Approximate values: calculated results with some random noise added.

Method: approximate r²SCAN; property: energy of segregation from the silicon interior to the interface; structure: H_i at the Ge/Si(111) heterointerface (1.95 x 10^14 cm^-2); value: about 0.0 eV.
In the case of a tantalum dopant on a hafnium site paired with a nitrogen dopant on an oxygen site in monoclinic Hf1 O4 Zr1 (Pc, chemically ordered alloy), the lowest energy found at a separation of 4.04 Å relative to the nearest-neighbor pair (charge state 0) from approximate r²SCAN is about 0.06 eV.
Here the Eb (> 0 is attractive) for neutral pair from neutral constituents for a nitrogen dopant on an arsenic site paired with antisite gallium on the arsenic sublattice in As1 Ga1 is given by approximate HSE as 0.98 eV.
Q: What is the approximate r2SCAN with HSE06 band edges Schottky barrier to the conduction band for the interface between Lu₃Si₅ and Si(100), with interfacial O (remark: this method failed its lab check)? A: about 0.14 eV.
